Rough figures, taken from calculations and perturbed at random.

Checked the approximate r2SCAN+rVV10 with HSE06 band edges Schottky barrier Φp for Pm-3m Sc3InN(100) on Fm-3m CaS(100) (remark: this method failed a lab check: a barrier's change between two metals on one substrate) and got 3.09 eV.
The approximate r2SCAN with HSE06 band edges Schottky barrier Φp for WB2 on ZnTe(110) (remark: this method failed its lab check) is about 0.09 eV.
With approximate r2SCAN+rVV10 with HSE06 band edges, the Schottky barrier Φp for P4_2/mnm FeGa3(111) contacted by P-3m1 Sb2Te(0001) (remark: this method failed a lab check: a barrier's change between two metals on one substrate) is about 0.82 eV.
The value we adopt for the approximate r2SCAN with HSE06 band edges Schottky barrier Φp of the interface between Mn3Hf and a-HfO2 (remark: a learned potential made the glass; doubtful) is about 4.3 eV.
In approximate r2SCAN with HSE06 band edges, the Schottky barrier Φp associated with a V3Sb/Ge(111) Schottky contact (remark: this method failed its lab check) is about 0.2 eV.
Method: approximate r2SCAN with HSE06 band edges; property: Schottky barrier Φp; structure: a PtGa2/AlAs(001) Schottky contact (remark: this method failed a lab check: a barrier's change between two contacts on one III–V crystal; this method failed a lab check: a barrier's change between two nitrides or other such compounds on Si or Ge); value: 1.10 eV.
